# Approximate values from a learned model for possibly hypothetical materials (not first-principles results)

ML-r2SCAN meta-GGA gives non-crystalline K24S45Se31 (remark: a learned potential made the glass) a low-frequency dielectric constant of 8.

ML-r2SCAN meta-GGA predicts that a dilute Co impurity in Pt has an enthalpy of dissolution of the solute from its elemental form of -0.6 eV.

ML-HSE06 hybrid DFT predicts that Zn2GaPN4 (space group Pmn21) has a high-frequency dielectric constant ε∞ of 4.8.

ML-r2SCAN meta-GGA predicts that a dilute Se impurity in Zr (space group P63/mmc) has an enthalpy of dissolution of the solute from its elemental form of -1.2 eV.